a Ni2Si contact on GaN (0001) was studied in ML-r²SCAN with HSE06 band edges (remark: this method failed a lab check), where its Schottky barrier height for electrons equals 1.08 eV.
Within ML-r²SCAN, a neutral Sn-site vacancy in Ba1 Mg1 Sn1 [P4/nmm] (tin-rich environment) is found to have an energy of formation of 2.78 eV.